Estimated by a model fitted to DFT

{"compound": "ZnS", "space_group": "F-43m", "system": "Se_i with charge +1, zinc-blende", "method": "ML-HSE06", "migration barrier [eV]": 0.91}
{"compound": "baddeleyite (ZrO2)", "system": "Ge_Zr-W_Zr complex", "method": "ML-predicted HSE06", "stabilization energy of the pair in Ge_Zr(-2) + W_Zr(0) → Ge_Zr–W_Zr(-2) [eV]": 0.09}
{"compound": "3C-SiC", "system": "W on C's site next to a vacancy of C", "method": "ML-estimated HSE06", "fixed-charge binding energy (q = +1) [eV]": 2.08}
{"compound": "monoclinic HfO2", "space_group": "P21/c", "system": "Sn on Hf's site next to interstitial Cr", "method": "estimated HSE06", "remark": "shallow levels aren't counted", "E(+1/0) − E_VBM [eV]": 3.69}
{"compound": "alpha-Al2O3", "space_group": "R-3c", "system": "B occupying one Al site in the first coordination shell of Ti on the Al sublattice", "method": "ML-predicted HSE06", "energy released by the reaction B_Al(0) + Ti_Al(+1) → B_Al–Ti_Al(+1) [eV]": 0.43}
{"compound": "wurtzite BeO", "space_group": "P63mc", "system": "Cu atom occupying a Be site next to Mg substituting for Be", "method": "ML-HSE06", "charge-neutral pair binding energy [eV]": 0.13}
{"compound": "α-quartz SiO2", "space_group": "P3221", "system": "Mg on Si's site next to Sb on Si's site", "method": "surrogate HSE06", "remark": "shallow levels aren't counted", "ε(+2/+1) referenced to the valence band edge [eV]": 0.21}
{"compound": "β-Ga2O3", "system": "single N interstitial in the first coordination shell of the Ag-on-Ga substitution", "method": "surrogate HSE06", "remark": "shallow levels aren't counted", "thermodynamic charge transition level (+1/0) from the valence band [eV]": 1.21}
{"compound": "bulk 2H-WSe2", "system": "Li replacing a W atom paired with substitutional Te on the Se sublattice", "method": "estimated HSE06", "binding energy (attraction positive) for Li_W(+1) + Te_Se(0) → Li_W–Te_Se(+1) [eV]": 0.66}
{"compound": "hexagonal La2O3", "system": "nearest-neighbour configuration of one Mn atom in an interstitial position and the F-on-O substitution", "method": "ML-HSE06", "remark": "shallow levels aren't counted", "+2/+1 level, VBM-referenced [eV]": 3.31}
{"compound": "germanium", "system": "F atom at an interstitial site next to interstitial Na", "method": "estimated HSE06", "neutral binding energy [eV]": 1.28}
{"compound": "cubic diamond (C)", "system": "nearest-neighbor pair of Pt in place of one C atom and La substituting for C", "method": "estimated HSE06", "remark": "shallow levels aren't counted", "thermodynamic charge transition level (+1/0) from the valence band [eV]": 2.48}